Estimates, from a fitted model

# ML-estimated Debye θ [K]; ML-estimated atomic volume [Å³/atom]
AgTeAsPbO7 | 287 14.2
Ce3Ni3Se4 | 254 21
thallium palladium selenide (Tl2PdSe) (P6_3/mmc, hexagonal) | 140 24
LaIr2P2 | 302 17.4
ZnBiClO2 | 230 17.7
Tl-Rh compound TlRh | 191 17.6
ScSiIr | 389 15.7
CaGe2P2 | 377 21
Y-Co-Ga compound YCo4.9Ga7.1 (I4/mmm, tetragonal) | 398 14.3
cobalt molybdenum silicide (Co6Mo6Si) | 461 12.8
GaAuO2 | 356 12.2
YbAu2O4F (P4/mmm, tetragonal) | 258 13.1
Ba-Sr-Pb compound Ba0.7Sr0.3Pb3 | 129 33
Co-Pt compound CoPt5 | 264 14.5
Nd2Ni2SiC | 276 17.7
YRe2SiN | 343 15.1
Pd0.16Rh0.84 | 445 13.9
potassium titanium bismuth oxide (K2Ti2Bi2O) | 166 25
Yb-Pd compound YbPd5 | 259 17.0
GaHg3Te1.9S0.1 | 137 28
Y-Mg compound Y0.95Mg0.05 | 240 33
Ta3Ni9P3Bi | 309 12.9
ZrPd2Bi | 168 18.5
STmP | 349 18.9